Predictions of a model fitted to DFT for real and hypothetical materials

Calculations on TiPt3 on CdSe(0001) with ML-r²SCAN yield an energy per unit interface area of 1.02 J m⁻². With ML-r²SCAN, we obtain for the ErAu/SiGe(001) contact an energy per unit interface area of 0.22 J m⁻². Calculations on Pt2Ga3 on AlGaN2(0001) with ML-r²SCAN yield an energy per unit interface area of 1.44 J m⁻². Calculations on the PdIn/β-Ga$_2$O$_3$(-201) contact with ML-r²SCAN yield an energy per unit interface area of 1.25 J m⁻². Calculations on the FeCo$_2$Ga/3C-SiC(110) contact with ML-r²SCAN yield an energy per unit interface area of 3.03 J m⁻². Calculations on the Ta$_2$Ni/AlGaAs$_2$(001) contact with ML-r²SCAN yield an energy per unit interface area of 0.85 J m⁻². With ML-r²SCAN, we obtain for Ti2Ga on c-BN(001) an energy per unit interface area of 2.59 J m⁻². With ML-r²SCAN, we obtain for LaSn3 on AlN(0001) an energy per unit interface area of 1.26 J m⁻².